Machine-learning estimates, not calculations

ML-predicted r2SCAN+rVV10 predicts that cubic ZrIr₃(100) grown on hexagonal BeO(101̄0) (remark: this method failed a lab check: work of separation) has an ideal work of separation of 1.54 J/m2. ML-predicted r2SCAN+rVV10 gives cubic SrHg(100) grown on orthorhombic MgB₄(101) (remark: this method failed a lab check: work of separation) an ideal work of separation of 1.89 J/m2. ML-predicted r2SCAN+rVV10 gives F-43m HfPdSn(110) on Pnnm CaBr2(110) an ideal work of separation of 0.67 J/m2. ML-predicted r2SCAN+rVV10 gives orthorhombic Zr₃AlN(001) grown on orthorhombic CsS(011) (remark: this method failed a lab check: work of separation) an ideal work of separation of 2.12 J/m2. ML-predicted r2SCAN+rVV10 gives tetragonal Mo₅Si₃(110) grown on monoclinic TaSb₂(101̄) an ideal work of separation of 2.1 J/m2. ML-predicted r2SCAN+rVV10 predicts that rhombohedral LaAlO₃(011̄2) grown on cubic YN(100) has an ideal work of separation of 0.89 J/m2. ML-predicted r2SCAN+rVV10 predicts that cubic RuAl(100) grown on orthorhombic Sr₃As₄(010) (remark: this method failed a lab check: work of separation) has an ideal work of separation of 3.57 J/m2. ML-predicted r2SCAN+rVV10 gives L12 NbRh₃(100) grown on cubic Ge(110) (remark: this method failed a lab check: work of separation) an ideal work of separation of 3.94 J/m2. ML-predicted r2SCAN+rVV10 gives cubic SrMg(100) grown on hexagonal Mn₅Ge₃(101̄0) an ideal work of separation of 2.04 J/m2. ML-predicted r2SCAN+rVV10 gives Cu(111) on top of SrMoO₄(112) (remark: this method failed a lab check: a work of adhesion's change between two substrates) an ideal work of separation of 0.7 J/m2. ML-predicted r2SCAN+rVV10 gives wolframite InNbO₄(010) grown on half-Heusler LiZnN(110) an ideal work of separation of 1.44 J/m2. ML-predicted r2SCAN+rVV10 predicts that tetragonal Hf₅Te₄(100) grown on fcc Ni(110) has an ideal work of separation of 2.96 J/m2.